Surrogate-model predictions

According to ML-predicted HSE06, the Pd_C-S_C pair in diamond (remark: shallow levels aren't counted) has a +1/0 ionization level above the VBM of 1.83 eV.
According to surrogate r2SCAN, Sb(i) carrying total charge +3 in α-Al2O3 has a diffusion barrier of 2.93 eV.
At the estimated HSE06 level, Mg at a site normally held by Si as a nearest neighbour of the Ti_Si substitutional defect in HfSiO4 in I41/amd shows a binding energy (positive if they attract) (between neutral defects) of 0.48 eV.
At the ML-HSE06 level, substitutional scandium on the hafnium sublattice next to a nitrogen atom at an interstitial site in HfO2 in Pca21 shows a binding energy for Sc_Hf(-1) + N_i(+3) → Sc_Hf–N_i(+2) of 1.13 eV.
At the ML-estimated HSE06 level, a single Co interstitial as a nearest neighbour of substitutional As on the Zr site in m-ZrO2 (remark: shallow levels aren't counted) shows an energy of the 0/-1 transition above the valence band top of 4.06 eV.
According to estimated HSE06, substitutional Y on the Hf site next to an extra K atom between lattice sites in Hf0.5Zr0.5O2 in hafnia's polar orthorhombic form, with Hf and Zr in alternate (001) planes has a binding energy (Fermi level at the host's own trapped hole's level) of 0.01 eV.
According to ML-estimated HSE06, Pd substituting for Si and the Co_i defect side by side in c-Si has a binding energy (positive if they attract) (Pd_Si(0) + Co_i(+1) → Pd_Si–Co_i(+1)) of 0.6 eV.
According to ML-predicted HSE06, one Mg atom in place of a host B atom directly beside Zn on the B sublattice in cubic BN has a binding energy of the -1 complex of 0.33 eV.
According to estimated HSE06, the nearest-neighbour configuration of As substituting for In and a single K atom replacing In in zinc-blende InP in F-43m (remark: shallow levels aren't counted) has a +1/0 level, VBM-referenced of 0.2 eV.
According to surrogate r2SCAN, interstitial Cu carrying total charge +2 in MoS2 (bulk 2H) has a migration energy of 0.62 eV.
According to ML-predicted HSE06, the I_O-Te_O pair in alpha-quartz GeO2 in P3121 (remark: shallow levels aren't counted) has a transition level for +3/+2 relative to the VBM of 0.82 eV.
At the surrogate HSE06 level, the C_Al-Ni_i pair in wurtzite AlN (remark: shallow levels aren't counted) shows a +1/-1 ionization level above the VBM of 3.81 eV.
At the ML-estimated r2SCAN level, Ta-site Lu with an adjacent Ta vacancy in TaC in Fm-3m (rock-salt) shows a rate-limiting migration barrier of 5.03 eV.
At the ML-estimated r2SCAN level, Nb-vacancy-assisted migration of Nb-site vanadium in bcc Nb shows a migration barrier of 1.07 eV.
According to ML-estimated HSE06, a P atom occupying a Si site next to Se on the N site in β-Si3N4 (remark: shallow levels aren't counted) has a transition level for -2/-4 relative to the VBM of 5.59 eV.
At the ML-r2SCAN level, the 0 state of the interstitial Mn atom in SnO in P4/nmm (tetragonal) shows a migration energy of 0.53 eV.